CsCdBr2Cl [P4/mmm], (211) surface by ML-DFT-r2SCAN -> surface formation energy 0.18 J/m^2
GaN<sub>3</sub>Sc<sub>2</sub> [P6<sub>3</sub>mc, hexagonal], (11-20) facet by ML-DFT-r2SCAN -> surface formation energy 1.69 J/m^2
Al<sub>2</sub>CdIn<sub>4</sub>Sb<sub>4</sub>Se<sub>4</sub> [I-4m2, tetragonal], (001) facet by ML-r2SCAN+rVV10 -> surface formation energy 0.50 J/m^2
Rh<sub>3</sub>Sb<sub>3</sub>Y<sub>10</sub> [P-62m, hexagonal], (10-11) facet by ML-DFT-r2SCAN -> surface formation energy 1.08 J/m^2